Rough figures, taken from calculations and perturbed at random

monoclinic HfO$_{2}$ (P2$_{1}$/c), Lu substitutional on Hf complexed with a S substitutional on O | approximate HSE06 (remark: the host may rearrange around Lu_Hf–S_O(+5); Lu_Hf–S_O(+5) may not be converged; the host may rearrange around S_O(+6); S_O(+6) may not be converged; a level of Lu_Hf–S_O may be missing) | binding energy (positive if they attract) (Lu_Hf(-1) + S_O(+6) → Lu_Hf–S_O(+5)) 1.87 eV
β-Ga$_{2}$O$_{3}$ (C2/m), Li substitutional on Ga complexed with a Ti substitutional on Ga | approximate HSE06 | binding energy (positive if they attract) (Li_Ga(0) + Ti_Ga(+1) → Li_Ga–Ti_Ga(+1)) 0.59 eV